| Compound | Symmetry | System | Method | Remark | Result |
|---|---|---|---|---|---|
| amorphous Mg0.82Y0.18O0.436N0.436 | - | - | ML-r2SCAN+rVV10 | a learned potential made the glass | formation energy -1.85 eV/atom |
| orthorhombic KCuZnTe2 | Pnma | Cu and Te on each other's sites, charge: 0 | ML-r2SCAN meta-GGA | - | energy to exchange two nearby atoms 2.95 eV |
| amorphous Ni72H17B11 (ρ = 1.926 g/cm³) | - | - | ML-r2SCAN+rVV10 | a learned potential made the glass | formation energy 0.09 eV/atom |
| rhombohedral Cu8Sc15AlO32 | R-3m | - | ML-PBE0 | without LO-TO splitting | highest zone-center phonon frequency 713 cm⁻¹ |